Surrogate-model predictions

ML-estimated r²SCAN+rVV10 gives Sc5Si3(0001)/ZnSe(111)B (remark: this method failed a lab check: work of separation) an interfacial work of separation of 2 J m⁻².